ML-DFT (r2SCAN) gives Sr2Cu(PO4)2 (C2/m, monoclinic) (at 300 K) a lattice thermal conductivity κ_pure of isotopically pure material of 3.04 W m-1 K-1.
ML-r2SCAN+U gives Ba3FeSbS7 (I4mm, tetragonal) (at 300 K) a lattice thermal conductivity κ_pure of isotopically pure material of 0.92 W m-1 K-1.
ML-r2SCAN+rVV10 gives Li2CdSnTe3Se (P-1) (at 300 K) a lattice thermal conductivity κ_pure of isotopically pure material of 2.33 W m-1 K-1.
ML-DFT (r2SCAN) gives Ag3BS3 (R3c, rhombohedral) (at 300 K) a lattice thermal conductivity κ_pure of isotopically pure material of 0.39 W m-1 K-1.
ML-DFT (r2SCAN) predicts that Sr3CaTe4 (P21/m) (temperature: 300) has an isotope-pure κ_ph at room temperature, averaged over directions (BTE, r2SCAN) of 5.4 W m-1 K-1.
ML-DFT (r2SCAN) gives Sr2AlRuO6 (Fm-3m, cubic) (temperature: 300) an isotope-pure κ_ph at room temperature, averaged over directions (BTE, r2SCAN) of 9.7 W m-1 K-1.
ML-r2SCAN+rVV10 gives BaZrBi3SbS9 (Fmmm, orthorhombic) (at 300 K) a lattice thermal conductivity κ_pure of isotopically pure material of 0.91 W m-1 K-1.
ML-r2SCAN+rVV10 gives Y2RuO5(O2) (Pmc2_1, orthorhombic) (at 300 K) a lattice thermal conductivity κ_pure of isotopically pure material of 2.62 W m-1 K-1.
ML-DFT (r2SCAN) predicts that Na3LaBi2 (Ibam, orthorhombic) (temperature: 300) has an isotope-pure κ_ph at room temperature, averaged over directions (BTE, r2SCAN) of 0.96 W m-1 K-1.
ML-DFT (r2SCAN) predicts that LaRhTeS6 (P-31c, trigonal) (at 300 K) has a lattice thermal conductivity κ_pure of isotopically pure material of 3.19 W m-1 K-1.
ML-DFT (r2SCAN) predicts that BeZn2CdGe4Sb8 (I-4, tetragonal) has an isotope-pure κ_ph at room temperature, averaged over directions (BTE, r2SCAN) of 11.7 W m-1 K-1.
ML-r2SCAN+U predicts that RbCr(SeO4)2 (P-3, trigonal) (at 300 K) has a lattice thermal conductivity κ_pure of isotopically pure material of 1.77 W m-1 K-1.